Learned estimates of DFT results:

Ti3Al2SnPd6Au6 (R3) | ML-DFT-r2SCAN | ħω_p: 2.5 eV
orthorhombic Sn5B (Cmmm, #65) | ML-DFT-r2SCAN | bulk elastic modulus: 53 GPa
tetragonal Ta5O4N (I-4m2, #119) | ML-DFT-r2SCAN | estimated energy gap: 0.0 eV
hexagonal indium arsenide (P63mc, #186), magnesium substituting for arsenic, at the defect's most favorable μ limit | ML-r2SCAN+rVV10 with HSE06 band edges (remark: further charges may be stable) | defect formation energy at mid-gap: 2.0 eV
TaV11Ga7MoRu8 (P63mc) | ML-DFT-r2SCAN | ħω_p: 2.0 eV
Rb2InTe (Cmcm), (111) surface | ML-DFT-r2SCAN | work function φ: 2.2 eV
monoclinic Mg2Nb2S7 (P21, #4), (100) slab | ML-DFT-r2SCAN | γ_surf: 0.2 J m-2
Cr3CoNi12 (P2) | ML-DFT-r2SCAN | ħω_p: 2.7 eV
amorphous Ge20Sn16Si7Te57 | ML-r2SCAN+rVV10 (remark: a learned potential made the glass) | mass per unit volume: 5.5 g/cm³
monoclinic Ga2TaO3 (P2, #3), (11-1) slab | ML-DFT-r2SCAN | work function φ: 4.2 eV
tetragonal tribarium tungstate (I4/m, #87) | ML-DFT-r2SCAN | CBM effective mass: 1.0 m_0
a-Ga16Ge35S46Sb3 | ML-r2SCAN+D3 (remark: a learned potential made the glass) | formation energy E_f: -0.3 eV/atom